# Surrogate-model predictions for real and hypothetical materials

[ML-r2SCAN+U shifted to the HSE06 gap] FeMnCa2Si4O12 (#5): direct absorption edge (α = 10 μm⁻¹) = 6.67 eV